Surrogate-model predictions

ML-estimated HSE06 predicts that the Hf–Cl complex (Hf_Ge–Cl_O) in hexagonal GeO2 (remark: shallow levels aren't counted) has a (+2/+1) thermodynamic transition level above the valence band edge of 0.09 eV.
estimated HSE06 predicts that the vacancy–Sn complex (V_Ge–Sn_Si) in zinc-blende SiGe (an ordered alloy) has a pairing energy for Sn_Si^× + V_Ge′ -> (Sn_Si-V_Ge)′ (positive = bound) of 1.2 eV.
ML-estimated HSE06 gives the S–C complex (S_O–C_Ga) in β-Ga2O3 (space group No. 12) a pairing energy for Fermi level at the host's own trapped hole's level (positive = bound) of 0.66 eV.
surrogate HSE06 predicts that the Ta–Sc complex (Ta_Hf–Sc_Hf) in baddeleyite-type HfO2 (remark: shallow levels aren't counted) has a (-1/-2) thermodynamic transition level above the valence band edge of 5.39 eV.
ML-predicted HSE06 predicts that the Ca–Be complex (Ca_Ga–Be_Ga) in GaAs has a pairing energy for Fermi energy at the valence band edge (positive = bound) of 0.1 eV.
ML-HSE06 gives the W–Ge complex (W_Hf–Ge_Zr) in ZrHfO4 (space group No. 7) (an ordered alloy) a pairing energy for Ge_Zr′′ + W_Hf′′ -> (Ge_Zr-W_Hf)′′′′ (positive = bound) of -0.25 eV.
ML-HSE06 gives the Si–Al complex (Si_In–Al_In) in ZnGaInO4 (space group No. 10) (an ordered alloy) (remark: shallow levels aren't counted) a (+2/+1) thermodynamic transition level below the conduction band edge of 2.91 eV.
surrogate HSE06 gives the Co–P complex (Co_i–P_Si) in 4H-SiC (remark: shallow levels aren't counted) a donor ionization energy (+1/0) of 0.72 eV.